ML estimates for known or invented materials:

When Sr4NTe (space group C2/c) is calculated with ML-r2SCAN+rVV10, the ωp is 1.6 eV.